Values estimated by a neural network for known or invented materials.

Compound	Symmetry	System	Theory	Isotropic average of the lattice thermal conductivity tensor at 300 K without isotopic disorder (phonon Boltzmann equation, r2SCAN meta-GGA) [W/mK]
RbInSnP<sub>2</sub>	R3m, rhombohedral	temperature: 300	ML-r2SCAN+rVV10	5.1
AgPmSe<sub>2</sub>	P3m1, trigonal	temperature: 300	ML-DFT-r2SCAN	0.91
RaSe<sub>3</sub>	P-42<sub>1</sub>m, tetragonal	-	ML-r2SCAN+rVV10	1.20
K3SiSe3	C2/m	-	ML-r2SCAN+rVV10	0.73